These calculated values have been blurred a little, so none is exact.

Going by approximate r2SCAN, the barrier to migration in the [1 0 0] direction for zinc hopping between interstitial positions in ordered ferroelectric HZO (net charge 0) should be 1.27 eV.
[approximate r2SCAN] The energy of vacancy formation for gold-vacancy-assisted migration of gold-site platinum in Au (gold) is about 0.4 eV.
The approximate HSE06 data give the charge-state transition level (+/-) referenced to the VBM for Si on Hf's site next to interstitial Li in monoclinic HfO2 (P21/c) as 4.1 eV.
For a system consisting of La on Hf's site next to N on O's site in HfZrO4 (Pc, an ordered alloy) (remark: La_Hf–N_O(+4) has rearranged away from the named sites; La_Hf–N_O(+4) may not be converged), the approximate HSE06 metastable charge-state transition level (4+/3+) under the CBM is 4.30 eV.
The table lists the approximate HSE06 E$_b$ (neutral defects, positive means attraction) for the iron–fluorine complex (Fe$_\text{Ga}$–F$_\text{i}$) in GaN (gallium(III) nitride) (remark: Fe_Ga–F_i can rearrange into a lower defect; F_i can rearrange into a lower defect) as 0.7 eV.
Approximate r2SCAN ΔE$_{seg}$ (GaN bulk → interface) for O in place of N at the interface of AlN on GaN(0001) (0.71×10¹⁴ per cm²): about 0.32 eV.
For a system consisting of Si$_{0.09375}$Ge$_{0.90625}$/Si$_{0.3125}$Ge$_{0.6875}$ on a (001) Si$_{0.1875}$Ge$_{0.8125}$ substrate, the approximate HSE06 + spin-orbit coupling conduction band offset E$_c$(Si$_{0.3125}$Ge$_{0.6875}$) − E$_c$(Si$_{0.09375}$Ge$_{0.90625}$) is 0.09 eV.
For the fluorine–vacancy complex (F$_\text{O}$–V$_\text{O}$) in theta-aluminium oxide, approximate r2SCAN gives the E$_b$ ((F$_\text{O}$–V$_\text{O}$)$^{+}$ formed from F$_\text{O}^{+}$ + V$_\text{O}^{0}$, positive means attraction) as 0.54 eV.
The predicted E$_b$ ((La$_\text{Hf}$–Cu$_\text{i}$)$^{0}$ formed from La$_\text{Hf}^{-}$ + Cu$_\text{i}^{+}$, positive means attraction) for the lanthanum–copper complex (La$_\text{Hf}$–Cu$_\text{i}$) in m-hafnium dioxide, using approximate PBE0, is 0.26 eV.
As for substitutional Mg on the Ga or In site at the In$_{0.5}$Ga$_{0.5}$P/GaAs(001) heterointerface (1.56 x 10^14 cm^-2), the dopant energy in bulk In$_{0.5}$Ga$_{0.5}$P relative to bulk GaAs with approximate HSE06 comes out at about -0.05 eV.
We consider Cd in place of Ga or In at the interface of In0.5Ga0.5As on InP(001) (1.43×10¹⁴ per cm²), for which the approximate HSE06 solute energy relative to the main interface site (substituted for Ga, second atomic layer on the In$_{0.5}$Ga$_{0.5}$As side) is -0.01 eV.
The approximate r2SCAN result for the E$_b$ (solute–vacancy, positive = attractive) of tungsten-vacancy-assisted migration of tungsten-site chromium in W (tungsten) (remark: The final single points moved r2SCAN's barrier by +0.25 eV, so it depends on the k-points, or on which electronic state a run finds) is about 0.0 eV.
For MgSe(100) on PtAs$_2$(100), the valence band offset E$_v$(MgSe) − E$_v$(PtAs$_2$) expected from approximate r²SCAN+rVV10 with HSE06 band edges is -1.12 eV.
Our approximate r²SCAN+rVV10 with HSE06 band edges estimate of the p-type SBH for a MoSi$_2$(001) contact to CaIr$_2$P$_2$(10-10) (remark: this method failed a lab check: a barrier's change between two metals on one substrate) is 0.7 eV.
System: the nitrogen–yttrium complex (N$_\text{O}$–Y$_\text{Hf}$) in HfSiO$_4$ (hafnium orthosilicate) (I4$_1$/amd, tetragonal) (remark: the host may rearrange around N_O–Y_Hf(+1)); functional: approximate HSE06; metastable charge-state transition level (2+/+) referenced to the VBM: 0.72 eV.
